Estimated by a model fitted to DFT

the B<sub>2</sub>O<sub>3</sub>(01-11)/Te(10-10) interface was studied in ML-r²SCAN+rVV10, where its ideal work of separation equals 0.23 J/m2.

La(001) on Ti-ended PbTiO3(100) (tetragonal perovskite structure) was studied in ML-r²SCAN+rVV10 (remark: this method failed a lab check: a work of adhesion's change between two substrates), where its ideal work of separation equals 2.71 J/m2.

the Mo<sub>3</sub>Ga(111)/Cd(0001) interface was studied in ML-r²SCAN+rVV10, where its ideal work of separation equals 2.49 J/m2.

the VTc(100)/Ra(110) interface was studied in ML-r²SCAN+rVV10, where its ideal work of separation equals 1.81 J/m2.